Estimates for ideal, clean interfaces

cubic La(100)/Mo$_2$N(101) junction by surrogate r2SCAN+rVV10 -> work of separation per unit area 3.43 J m⁻²